Neural-network predictions for materials that may not exist (not first-principles results):

ML-r2SCAN+rVV10 predicts that a Rh (001)/TiAl-terminated Ti3AlC (001) stack (remark: this method failed a lab check) has an ideal work of separation (W_sep) of 5.26 J/m².
ML-DFT (r2SCAN) gives Sr2TaN3 [P1] an ε(0) of 13.2.
ML-DFT (r2SCAN) gives Ni and Hf on each other's sites in HfNi [C2/m, No. 12] (charge: 0) an antisite pair formation energy (nearby sites) of 3.08 eV.
ML-r2SCAN+rVV10 gives amorphous La57Fe27W16 oxide (remark: a learned potential made the glass) an energy of formation from the elements of -3.11 eV per atom.
ML-DFT (r2SCAN) predicts that YPdMn4 [R3m] has a ħω_p of 1.80 eV.
ML-DFT (r2SCAN) predicts that a dilute Ga solute in Rh [Fm-3m] has an enthalpy of dissolution of the solute from its elemental form of -1.23 eV.
ML-r2SCAN+U and HSE06 gives W3Sb2O12 [R32] an ε(0) of 12.6.
ML-DFT (r2SCAN) gives K2InSi4P3H4Pt2 [P-1, No. 2] an ε(0) of 11.4.
ML-DFT (r2SCAN) gives a dilute Ta solute in Mo [Im-3m, No. 229] an enthalpy of dissolution of the solute from its elemental form of -0.67 eV.
ML-DFT (r2SCAN) gives CaKPO4 [P-1, No. 2] (temperature: 300) an isotopically pure average lattice thermal conductivity at 300 K (r2SCAN, BTE) of 1.45 W/m-K.
an ML model of a dielectric-dependent hybrid with spin–orbit coupling gives the KxNa1−xTaO3 (x = 0.5)–SrZrxTi1−xO3 (x = 0.25) heterointerface on a (001) Ba0.5Ca0.5TiO3 substrate (remark: this method failed a lab check) a barrier height for electrons going from K0.5Na0.5TaO3 to SrZr0.25Ti0.75O3 of -0.05 eV.
ML-r2SCAN+rVV10 predicts that CrSbTe3 (0 0 1) [Pnma, No. 62] has an ionization energy of 4.82 eV.
ML-r2SCAN+rVV10 and PBEsol+U gives BiIn9Te12S3 [P6_3/mmc, No. 194] an electronic contribution to the dielectric constant of 11.3.
ML-r2SCAN+rVV10 gives a-Zr18.8La13.1Ti3.6O64.5 (remark: a learned potential made the glass) an E-modulus of 109 GPa.
ML-r2SCAN with HSE06's shift gives non-crystalline Al0.42Zr0.26Mg0.17Hf0.15OxNy (N/(N+O) = 0.28) (remark: a learned potential made the glass; this method failed a lab check) an estimated optical band gap E_g from the Tauc plot of 3.93 eV.
ML-DFT (r2SCAN) predicts that the (100) surface of RbBH4 [F-43m] has an ionization energy of 7.04 eV.